ZrSi₂(010) [Cmcm] on P₂S₅(001) [P2₁/m]; ML-r2SCAN+rVV10; dipole potential step across the interface: -1.7 eV
SrMoO₄(001) [I4₁/a] on SrZrO₃(100) [Pm3̄m]; ML-r2SCAN+rVV10; dipole potential step across the interface: 0.5 eV
CdCN₂(011̄2) [R3̄m] on CaS(100) [Fm3̄m]; ML-r2SCAN+rVV10; dipole potential step across the interface: 0.3 eV
Fm-3m Na2Se(111) on P-4m2 HgCdTe2(100) [zincblende (110)]; ML-r2SCAN+rVV10; dipole potential step across the interface: -1.4 eV
W(110) [Pm3̄n] on Bi₂In₄S₉(001) [P2₁/m]; ML-r2SCAN+rVV10; dipole potential step across the interface: -0.1 eV
ZnCr₂O₄(100) [Fd3̄m] on Al₂AsP(100) [P4̄m2] [zincblende (110)]; ML-r2SCAN+rVV10; dipole potential step across the interface: 0.5 eV
SrTiO₃(110) [Pm3̄m] on Na₂S(111) [Fm3̄m]; ML-r2SCAN+rVV10; dipole potential step across the interface: 0.7 eV
Cu₂HgGeS₄(110) [I4̄2m] on Sr₂B₂O₅(001) [P2₁/c]; ML-r2SCAN+rVV10; dipole potential step across the interface: 1.9 eV
AlPO₄(101̄0) [P3₁21] on ZnGeAs₂(110) [I4̄2d]; ML-r2SCAN+rVV10; dipole potential step across the interface: 0.5 eV
InSe(0001) [R3m] on Ca₃SnO(100) [Pm3̄m]; ML-r2SCAN+rVV10; dipole potential step across the interface: 2.3 eV
Fm-3m Cu(100) on Pm-3m CsPbBr3(100); ML-r2SCAN+rVV10; dipole potential step across the interface: 0.3 eV
Tl(0001) [P6₃/mmc] on PrSF(001) [P4/nmm]; ML-r2SCAN+rVV10; dipole potential step across the interface: -1.0 eV
CaH₂(001) [Pnma] on SiO₂(011̄1) [P3₂21]; ML-r2SCAN+rVV10; dipole potential step across the interface: -2.9 eV
C2/m MgMoO4(110) on Fm-3m BaTe(100); ML-r2SCAN+rVV10; dipole potential step across the interface: -0.1 eV
PbClF(001) [P4/nmm] on AlAs(111)B [F4̄3m]; ML-r2SCAN+rVV10; dipole potential step across the interface: -0.5 eV
GaSe(0001) [P6̄m2] on RbAu(100) [Pm3̄m], lattice match 2; ML-r2SCAN+rVV10; dipole potential step across the interface: 0.0 eV
4H SiC(101̄0) on InPO₄(010) [Cmcm]; ML-r2SCAN+rVV10; dipole potential step across the interface: -1.9 eV
MgRh₂O₄(111) [Fd3̄m] on RbPrSe₂(0001) [R3̄m]; ML-r2SCAN+rVV10; dipole potential step across the interface: 2.6 eV
La₂Si₂O₇(011) [P2₁/c] on YCuO₂(101̄0) [P6₃/mmc]; ML-r2SCAN+rVV10; dipole potential step across the interface: -2.0 eV
Li₂CeP₂(0001) [P3̄m1] on RbNdS₂(101̄4) [R3̄m], lattice match 2; ML-r2SCAN+rVV10; dipole potential step across the interface: -0.2 eV
Hf₂Si(001) [I4/mcm] on PbZrO₃(001) [Pbam]; ML-r2SCAN+rVV10; dipole potential step across the interface: 1.9 eV
SiC(110) [F4̄3m] on ZrO₂(111) [Fm3̄m]; ML-r2SCAN+rVV10; dipole potential step across the interface: 1.0 eV
Y₆WO₁₂(112̄0) [R3̄] on GeTe(110) [Fm3̄m]; ML-r2SCAN+rVV10; dipole potential step across the interface: -2.3 eV
LiBr(100) [Fm3̄m] on Sm₂O₂Se(011̄1) [P3̄m1], lattice match 2; ML-r2SCAN+rVV10; dipole potential step across the interface: 0.2 eV
KMgF₃(100) [Pm3̄m] on Bi₂Al₄O₉(100) [Pbam], lattice match 2; ML-r2SCAN+rVV10; dipole potential step across the interface: 0.5 eV
Ti₃O(101̄0) [P3̄1c] on InI(001) [Cmcm]; ML-r2SCAN+rVV10; dipole potential step across the interface: -0.8 eV
I4/mmm Ca2ZnN2(001) on Fm-3m SnTe(100); ML-r2SCAN+rVV10; dipole potential step across the interface: -2.2 eV
TmIn₃(110) [Pm3̄m] on ZnF₂(100) [P4₂/mnm], lattice match 4; ML-r2SCAN+rVV10; dipole potential step across the interface: -1.4 eV
Bi₂MgO₆(110) [P4₂/mnm] on Li₂AgSb(110) [F4̄3m]; ML-r2SCAN+rVV10; dipole potential step across the interface: 2.6 eV
Fm-3m PbF2(111) on R-3m Ba3Nb2O8(0001); ML-r2SCAN+rVV10; dipole potential step across the interface: 1.7 eV
NiAl(110) [Pm3̄m] on Rb₂Se(110) [Fm3̄m], lattice match 2; ML-r2SCAN+rVV10; dipole potential step across the interface: 2.7 eV
CaCl₂(110) [Pnnm] on BaTiO₃(100) [P4mm]; ML-r2SCAN+rVV10; dipole potential step across the interface: 1.4 eV